rhombohedral AlInO3 (R32), Al(i) center | ML-DD-RSH-CAM (remark: further charges may be stable) | transition level above valence band (+1/0): 5.58 eV